1. Y2NiIrAl (Imm2): ML-r2SCAN meta-GGA heat of formation -0.76 eV/atom